Within ML-r²SCAN, Ti4Si2CO [P-3m1] is found to have a lowest plasmon of 18 eV. YIn2Al5 [Immm] was studied in ML-r²SCAN, where its lowest plasmon equals 14 eV.